# Surrogate-model predictions for possibly hypothetical materials (not first-principles results)

Formula; Symmetry; Theory; CBM effective mass [m0]
MnSnF₄; C2/c; ML-r2SCAN+U; 0.81
BaPaNbO₆; P3̄1c; ML-r²SCAN; 11.9
C₄H₂N₂NiO₅S; P2₁; ML-r2SCAN+rVV10; 16.3
Ba₆RhP₂Br₃; C2/m; ML-r2SCAN+rVV10; 1.63
SrCuO₂Ag; Cmcm; ML-r²SCAN; 0.80
SrCa₃Te₄Se₁₂; Ibam; ML-r2SCAN+rVV10; 0.251
SnSb₂O₇; Cmmm; ML-r2SCAN+rVV10; 0.231
Li₄CoF₇; P1; ML-r2SCAN+U; 43
ZrNb₂O₅; R3̄; ML-r²SCAN; 3.4
K₂Sb(SO₄)F₃; P2₁2₁2₁; ML-r²SCAN; 4.7
Tl₂MoF₅; Pnma; ML-r2SCAN+U+rVV10; 0.69
ZnThO3; Pnma; ML-r²SCAN; 0.55
Fr₅AtI₄; Immm; ML-r2SCAN+rVV10; 0.32
Cd₂Mn₃V(PO₄)₆; P1; ML-r2SCAN+U; 2.60
Cs₄Rb₃Li₂Fe₂As₅; Aea2; ML-r2SCAN+rVV10; 4.1
LiSbOS; C222; ML-r²SCAN; 0.43